Machine-learning estimates:

compound; theory; remark; W_sep [J/m2]
WSi2(101) deposited on Bi2Te2Se(0001); ML-r2SCAN+rVV10; this method failed a lab check; 0.6
monoclinic Ga2O3(100) deposited on CaMg2Sb2(10-11); ML-r2SCAN+rVV10; this method failed a lab check; 0.7
P-62m CaP(10-10) on Cmc21 Sr2Nb2O7(010); ML-r2SCAN+rVV10; this method failed a lab check; 1.2
TbZn(100) deposited on TaSb2(001); ML-r2SCAN+rVV10; this method failed a lab check; 3.3
Ta2B(001) deposited on Cu2CdSiS4(110); ML-r2SCAN+rVV10; this method failed a lab check; 2.4
P-3m1 SrZn2P2(0001) on C2/c Nb2O5(111); ML-r2SCAN+rVV10; this method failed a lab check; 0.7
SnTe(110) deposited on KPrO2(10-14); ML-r2SCAN+rVV10; this method failed a lab check; 0.5
P42/nmc HgI2(001) on Fm-3m Rh2P(100); ML-r2SCAN+rVV10; this method failed a lab check; 1.8